Estimates from a network trained on simulations for possibly hypothetical materials (not first-principles results):

Ba₂Sn intermetallic [Pnma, no. 62], point defect Snᵢ by ML-r²SCAN with HSE06 band edges (remark: further charges may be stable) → transition level above valence band (+1/0) 0.16 eV
Cu1 O1 S1 Sb1 [Pbcm, no. 57], point defect V_{Sb} by ML-HSE06 (remark: further charges may be stable) → transition level above valence band (+1/0) 0.14 eV
Mg₂NbN₃ (magnesium niobium nitride) [C2/c, no. 15], vanadium incorporated on the Mg sublattice by ML-HSE06 (remark: further charges may be stable) → transition level above valence band (+1/0) 1.90 eV
RbLi₃S₂ (rubidium lithium sulfide) [C2/m, no. 12], point defect V_{S} by ML-r²SCAN with HSE06 band edges (remark: further charges may be stable) → transition level above valence band (+1/0) 2.70 eV